Rough figures, taken from calculations and perturbed at random.

Our approximate r2SCAN meta-GGA estimate of the highest saddle-point energy for solute jumps for diffusion of phosphorus-site nitrogen via phosphorus vacancies in zincblende GaP (singly positive) (remark: At the lowest form or the saddle a carrier is only weakly bound, and spreads over much of the supercell) is about 2.90 eV.
In this work, the work per unit area to separate the interface without relaxation for crystalline Ir3Hf on a ZrO2 substrate, with 2 O/nm² at the interface (remark: a learned potential made the glass) at the approximate r2SCAN meta-GGA level is 4.23 J/m^2.
The approximate r2SCAN meta-GGA result for the dopant energy at the interface relative to that in bulk Al0.5Ga0.5As of the Fe-for-Al or Fe-for-Ga substitution at the heterointerface of Al0.5Ga0.5As on (001)-oriented GaAs (1.56 x 10^14 cm^-2) is about 0.02 eV.
For the boron dopant replacing silicon at film site 11, next to 5 Ti and 3 Si atoms, in sample 4 of an amorphous Ti0.33Si0.67 contact to silicon, the ΔΦBn at the approximate r2SCAN (VASP, relaxed, force limit: 0.01) level of theory is about -0.24 eV.
Method: approximate r2SCAN meta-GGA; property: energy of the lowest-lying structure found with net charge -2 and pair distance 3.88 Å, referenced to the closest pair; structure: a pair made of a hafnium atom occupying a zirconium lattice site and a carbon atom occupying an oxygen lattice site (HfZr–CO) in monoclinic ZrO2; value: about -0.12 eV.
Based on approximate r2SCAN meta-GGA, the highest saddle-point energy for solute jumps for diffusion of tantalum-site rhenium via tantalum vacancies in WC-type TaN is estimated at about 3.7 eV.
Question: For the Se-on-As substitutional defect at the interface of Al0.25Ga0.75As on (001)-oriented GaAs (1.56 x 10^14 cm^-2), what is the partitioning energy (bulk Al0.25Ga0.75As minus bulk GaAs) in approximate r2SCAN meta-GGA? Answer: -0.1 eV.
Going by approximate r2SCAN meta-GGA, the upper bound to the energy barrier for migration in three dimensions for K_{i} migration in wurtzite BeO (singly positive) should be about 1.43 eV.
The metastable trap level Et − Ev (4+/3+) for a pair made of a germanium atom occupying a zirconium lattice site and a carbon atom occupying an oxygen lattice site (GeZr–CO) in monoclinic ZrO2 (P21/c, monoclinic), according to approximate r2SCAN meta-GGA, is 2.50 eV.
The valence-band edge of the film above that of the substrate that approximate r2SCAN+rVV10 with HSE06 band edges assigns to the I-42d CuBS2 (101)/Pca21 HfO2 (100) interface is 3.57 eV.
With exchange and correlation described by approximate r2SCAN+rVV10 with HSE06 band edges, the barrier height ΦBn for the Ru (10-11)/ZrS3 monolayer junction (remark: the sheet didn't stay whole; this method failed a lab check: a barrier's change between two contacts, against spectra) is about -0.20 eV.
The table lists the approximate r2SCAN meta-GGA interfacial segregation energy (Ge bulk reference) for F as an interstitial at the interface of Ge on Si(001) (1.69×10¹⁴ per cm²) as 0.0 eV.
